Surrogate-model predictions

With ML-r2SCAN+rVV10, we obtain for P42/mcm AgTaF6(001) on R-3m YOF(0001) a work of separation per unit area of 0.41 J m-2.
With ML-r2SCAN+rVV10, we obtain for Fm-3m RbBr(100) on P4/nmm BaHI(001) a work of separation per unit area of 0.23 J m-2.